{"formula": "Li2ScCeSe4", "sg": "P2/m", "xc": "ML-r2SCAN+rVV10 shifted to the HSE06 gap", "refractive index n in the crystallographic c direction at λ = 589 nm": 2.53}
{"formula": "monoclinic CsK2Sr3La3F18", "sg": "P21/c", "xc": "ML-r2SCAN shifted to the HSE06 gap", "refractive index n in the crystallographic c direction at λ = 589 nm": 1.48}
{"formula": "orthorhombic Be3SiPS2Cl3", "sg": "I212121", "xc": "ML-r2SCAN+rVV10 shifted to the HSE06 gap", "refractive index n in the crystallographic c direction at λ = 589 nm": 2.10}
{"formula": "orthorhombic BaSr3MgH10", "sg": "Pnma", "xc": "ML-r2SCAN shifted to the HSE06 gap", "refractive index n in the crystallographic c direction at λ = 589 nm": 2.03}
{"formula": "Pa(SO4)2Br", "sg": "P-3m1", "xc": "ML-r2SCAN shifted to the HSE06 gap", "refractive index n in the crystallographic c direction at λ = 589 nm": 2.23}
{"formula": "SrTh2Fe2H12Pt", "sg": "Pm", "xc": "ML-r2SCAN shifted to the HSE06 gap", "refractive index n in the crystallographic c direction at λ = 589 nm": 3.58}
{"formula": "triclinic Ca14MgTi7TeS31", "sg": "P-1", "xc": "ML-r2SCAN+rVV10 shifted to the HSE06 gap", "refractive index n in the crystallographic c direction at λ = 589 nm": 3.20}
{"formula": "trigonal Rb2NaRhCl6", "sg": "P-3m1", "xc": "ML-r2SCAN+rVV10 shifted to the HSE06 gap", "refractive index n in the crystallographic c direction at λ = 589 nm": 1.80}
{"formula": "Na6SeS2", "sg": "I4/mmm", "xc": "ML-r2SCAN shifted to the HSE06 gap", "refractive index n in the crystallographic c direction at λ = 589 nm": 1.95}
{"formula": "orthorhombic Na2Mn2O7", "sg": "Fdd2", "xc": "ML-r2SCAN+U shifted to the HSE06 gap", "refractive index n in the crystallographic c direction at λ = 589 nm": 2.23}
{"formula": "rhombohedral Na4CaMo3N8", "sg": "R-3m", "xc": "ML-r2SCAN shifted to the HSE06 gap + spin-orbit coupling", "refractive index n in the crystallographic c direction at λ = 589 nm": 2.43}
{"formula": "monoclinic YInGeS4", "sg": "P21", "xc": "ML-r2SCAN shifted to the HSE06 gap", "refractive index n in the crystallographic c direction at λ = 589 nm": 2.83}
{"formula": "monoclinic Ca2RhTaO6", "sg": "C2", "xc": "ML-r2SCAN shifted to the HSE06 gap", "refractive index n in the crystallographic c direction at λ = 589 nm": 2.26}
{"formula": "orthorhombic Na2GeCrF7", "sg": "Pnma", "xc": "ML-r2SCAN+U shifted to the HSE06 gap", "refractive index n in the crystallographic c direction at λ = 589 nm": 1.55}
{"formula": "orthorhombic Ca2PtO4", "sg": "Pbam", "xc": "ML-r2SCAN shifted to the HSE06 gap", "refractive index n in the crystallographic c direction at λ = 589 nm": 2.36}
{"formula": "trigonal V3CoSn3Rh2O18", "sg": "P-31c", "xc": "ML-r2SCAN+U shifted to the HSE06 gap", "refractive index n in the crystallographic c direction at λ = 589 nm": 2.75}